Estimates for ideal, clean interfaces

Compound & Method & Remark & Result \\
\hline
Au(111) (Fm-3m)/MnPt(110) (P4/mmm) junction & estimated r2SCAN+rVV10 & - & work per unit area to separate the interface into two free surfaces 2.92 J/m² \\
P4/mmm BaNb4O6(100) on Pm-3m PaIr3(100) & estimated r2SCAN+rVV10 & - & work per unit area to separate the interface into two free surfaces 4.4 J/m² \\
Pt(110) (Fm-3m)/MgSc$_2$S$_4$(110) (Fd-3m) junction & estimated r2SCAN+rVV10 & this method failed a lab check: work of separation & work per unit area to separate the interface into two free surfaces 2.21 J/m² \\
Hf(10-10) (P6$_3$/mmc)/PtSi(101) (Pnma) junction & estimated r2SCAN+rVV10 & - & work per unit area to separate the interface into two free surfaces 4.07 J/m² \\
F-43m GaAs(111)B on R-3m KHoS2(0001) & estimated r2SCAN+rVV10 & - & work per unit area to separate the interface into two free surfaces 0.69 J/m² \\
Ta$_2$C(0001) (P-3m1)/SrCN$_2$(11-20) (R-3m) junction & estimated r2SCAN+rVV10 & this method failed a lab check: work of separation & work per unit area to separate the interface into two free surfaces 1.18 J/m² \\
CuAl(10-1) (C2/m)/AgLaOS(001) (P4/nmm) junction & estimated r2SCAN+rVV10 & this method failed a lab check: work of separation & work per unit area to separate the interface into two free surfaces 2.11 J/m² \\
CoAl(110) (Pm-3m)/Ge$_2$As$_2$Te$_5$(0001) (P-3m1) junction & estimated r2SCAN+rVV10 & this method failed a lab check: work of separation & work per unit area to separate the interface into two free surfaces 1.39 J/m² \\
P4/nmm LaCuOS(001) on R-3 CaSnO3(0001) & estimated r2SCAN+rVV10 & - & work per unit area to separate the interface into two free surfaces 1.14 J/m² \\
Fd-3m YNi2(111) on Pm-3m YB6(111) & estimated r2SCAN+rVV10 & - & work per unit area to separate the interface into two free surfaces 2.61 J/m² \\
R-3m B13C2(0001) on R-3m PdCoO2(0001) & estimated r2SCAN+rVV10 & - & work per unit area to separate the interface into two free surfaces 6.14 J/m² \\
RuAl(110)/YTaO$_4$(010) & estimated r2SCAN+rVV10 & this method failed a lab check: a work of adhesion's change between two substrates & reversible work per unit area to separate the interface into two free surfaces 1.15 J/m² \\
BaSb$_2$O$_6$(11-20) (P-31m)/MoTe$_2$(0001) (P6$_3$/mmc) junction & estimated r2SCAN+rVV10 & - & work per unit area to separate the interface into two free surfaces 0.3 J/m² \\
P21/c MoO2(10-1) on P-3m1 Ta2C(10-10) & estimated r2SCAN+rVV10 & - & work per unit area to separate the interface into two free surfaces 4.67 J/m² \\
LaMg(100) (Pm-3m)/Rb$_2$Se(110) (Fm-3m) junction & estimated r2SCAN+rVV10 & this method failed a lab check: work of separation & work per unit area to separate the interface into two free surfaces 0.61 J/m² \\
TiRu(110) (Pm-3m)/SrH$_2$(011) (Pnma) junction & estimated r2SCAN+rVV10 & this method failed a lab check: work of separation & work per unit area to separate the interface into two free surfaces 1.91 J/m² \\